Surrogate-model predictions

With estimated r2SCAN+rVV10, we obtain for Rh2P (111)/Ni2In3 (10-10) a work of separation of 2.56 J/m2.

Calculations on P42/mnm MoO2(100) on Pm-3m SrHg(110) with estimated r2SCAN+rVV10 yield a work of separation of 1.79 J/m2.